orthorhombic MoSi$_{3}$ (space group Pmma, #51), (100) surface
functional: ML-RPBE
work function Φ: 4.56 eV

LaAl$_{0.5}$Sc$_{0.5}$O$_{3}$/NaTa$_{0.5}$Sb$_{0.5}$O$_{3}$ heterojunction, strained to NaTaO$_{3}$ (001)
functional: an ML model of a dielectric-dependent hybrid+SOC
remark: this method failed a lab check
valence-band offset (LaAl$_{0.5}$Sc$_{0.5}$O$_{3}$ minus NaTa$_{0.5}$Sb$_{0.5}$O$_{3}$): 0.58 eV

orthorhombic ScTaMnFeSi$_{2}$ (space group Pmc2$_{1}$, #26)
functional: ML-r2SCAN
resistivity ρ at 300 K: 93 μΩ cm

SrCu3Zn2 (space group Cmmm), (001) surface
functional: ML-RPBE
H adsorption energy (RPBE): -0.31 eV

Ca2SiSe4 (space group I-42m)
functional: ML-HSE06
estimated energy gap: 3.53 eV

tetragonal YRu$_{2}$Ir$_{2}$ (space group I4/mmm, #139), Ru/Ir site exchange, charge: 0
functional: ML-r2SCAN
site-exchange energy for two neighboring atoms: -0.17 eV

MgBe(SeO4)2 (space group P-4)
functional: ML-r2SCAN
E$_{f}$: -1.47 eV per atom

Ni$_{2}$Si–4H-SiC(0001) interface
functional: ML-r2SCAN with HSE06 band edges
remark: this method failed a lab check
Schottky barrier Φ$_{n}$: 1.54 eV

amorphous Sn62Bi24La14 oxide
functional: ML-r2SCAN+rVV10
remark: a learned potential made the glass
density (d): 6.95 g/cc

tetragonal PdZnBi$_{2}$ (space group I4/mmm, #139), (111) surface
functional: ML-r2SCAN
specific surface energy: 0.44 J/m²

monoclinic Sc$_{3}$PdSi$_{3}$ (space group C2/m, #12), (11-1) surface
functional: ML-r2SCAN
specific surface energy: 1.50 J/m²

monoclinic Fe$_{2}$GePtCl$_{12}$ (space group P2$_{1}$/m, #11)
functional: ML-r2SCAN+U+rVV10
bulk modulus K: 12.8 GPa

tetragonal ZnBe$_{7}$O$_{8}$ (space group P-4m2, #115)
functional: ML-r2SCAN
E$_{f}$: -2.76 eV per atom

orthorhombic Si$_{2}$(CN$_{2}$)N$_{2}$ (space group Aea2, #41), O substitutional on N (ON)
functional: ML-HSE06
remark: further charges may be stable
transition level ε(+/0) measured from the VBM: 2.79 eV

orthorhombic FeO(OH) (space group Pmn2$_{1}$, #31)
functional: ML-r2SCAN+U, with HSE06's ε∞
total (electronic + ionic) dielectric constant: 15.8

KNbO$_{3}$/Ba$_{0.5}$Sr$_{0.5}$ZrO$_{3}$ heterojunction, strained to KTaO$_{3}$ (001)
functional: an ML model of a dielectric-dependent hybrid+SOC
remark: this method failed a lab check
valence-band offset (KNbO$_{3}$ minus Ba$_{0.5}$Sr$_{0.5}$ZrO$_{3}$): 0.36 eV